Surrogate-model predictions

1. P-3m1 Ag2F(01-11) deposited on Pnma SrZnO2(100): ML-estimated r²SCAN+rVV10 (remark: this method failed a lab check: work of separation) work of separation 0.85 J/m²
2. Fm-3m Au(100) deposited on Pm-3m RuAl(110): ML-estimated r²SCAN+rVV10 work of separation 3.48 J/m²
3. C2/m TaTe2(20-1) deposited on Fm-3m Rb2PbCl6(111): ML-estimated r²SCAN+rVV10 (remark: this method failed a lab check: work of separation) work of separation 0.26 J/m²
4. R32 Ni3S2(21-31) on I-42d AgAlTe2(110): ML-estimated r²SCAN+rVV10 (remark: this method failed a lab check: work of separation) work of separation 0.39 J/m²
5. P63/mmc Mo2GaC(0001) deposited on F-43m ZnSe(111)B: ML-estimated r²SCAN+rVV10 (remark: this method failed a lab check: work of separation) work of separation 2.68 J/m²
6. Pm-3m RbCaF3(110) deposited on Immm RbO(011): ML-estimated r²SCAN+rVV10 work of separation 0.24 J/m²
7. Fm-3m HfN(100) on Fm-3m SnTe(100): ML-estimated r²SCAN+rVV10 (remark: this method failed a lab check: work of separation) work of separation 1.53 J/m²
8. Ag(001)/Sn-terminated 211 MAX-structured Zr2SnC(0001) interface: ML-estimated r²SCAN+rVV10 (remark: this method has passed no lab check, and failed one on pairs that react) work of separation 2.01 J/m²
9. Pm-3m RuAl(111) on P63/mcm Hf5Al3N(0001): ML-estimated r²SCAN+rVV10 work of separation 5.36 J/m²
10. Pnma TiB(101) deposited on P63mc MgTe(10-10): ML-estimated r²SCAN+rVV10 (remark: this method failed a lab check: work of separation) work of separation 1.75 J/m²
11. Fm-3m Ag(100) deposited on C2/m CoGe(001): ML-estimated r²SCAN+rVV10 work of separation 2.31 J/m²
12. Fm-3m K2Te(111) deposited on R3m InSe(0001): ML-estimated r²SCAN+rVV10 work of separation 0.16 J/m²
13. R-3m PtCoO2(0001) deposited on Pm-3m HfRu(100): ML-estimated r²SCAN+rVV10 work of separation 7.06 J/m²
14. P21/m TiS3(101) deposited on Fm-3m SrO(100): ML-estimated r²SCAN+rVV10 work of separation 0.46 J/m²
15. Fm-3m Ag(111) deposited on R3c BiFeO3(11-20): ML-estimated r²SCAN+rVV10 (remark: this method failed a lab check: work of separation) work of separation 0.91 J/m²
16. P63/mmc Zr3Al3C5(0001) deposited on Ibam SiSe2(100): ML-estimated r²SCAN+rVV10 (remark: this method failed a lab check: work of separation) work of separation 0.66 J/m²